Estimates, from a fitted model

For each compound: ML-estimated energy gap [eV]; ML-estimated linear thermal expansion coefficient [ppm/K]; ML-estimated Debye temperature [kelvin]; ML-estimated atomic volume [Å³]
NaYb(MoO4)2 | 3.9 9.9 370 13.38
Si0.6Ga0.4P2 | 1.4 7.8 464 17.90
TmTl3GeTe3S | 0.78 16.7 141 29.9
Mg3Sb1.6Bi0.4 | 0.42 21.3 214 26.5